# Predictions of a model fitted to DFT for materials that may not exist

ML-r²SCAN run on Au7Ga10 [I-4m2, no. 119] finished: K0 = 95 GPa
ML-r²SCAN run on Mn3Mg2Sr3 [P4/mmm, no. 123] finished: K0 = 26.3 GPa
ML-r2SCAN+rVV10 run on Tb6Ta3IrW3S17 [Pmmm, no. 47] finished: K0 = 101 GPa
ML-r²SCAN run on Ca3Pd2Zn9 [Immm] finished: K0 = 69 GPa
ML-r2SCAN+rVV10 run on C14H11N3O5 [P-1, no. 2] finished: K0 = 15.3 GPa
ML-r2SCAN+rVV10 run on Sc6Pt23 [Fm-3m, no. 225] finished: K0 = 229 GPa
ML-r²SCAN run on Nb6FeP2 [Pmmm] finished: K0 = 204 GPa
ML-r²SCAN run on Ca3(GaO3)2 [R3, no. 146] finished: K0 = 82 GPa
ML-r2SCAN+U run on NiAl2O4 (nickel aluminate) [Cm, no. 8] finished: K0 = 216 GPa
ML-r²SCAN run on HfTiSn2 [P4/mmm, no. 123] finished: K0 = 105 GPa
ML-r²SCAN run on Li2MgAl7Pt4 [R3m, no. 160] finished: K0 = 122 GPa
ML-r2SCAN+rVV10 run on As2Sn3 [P-3m1, no. 164] finished: K0 = 50.9 GPa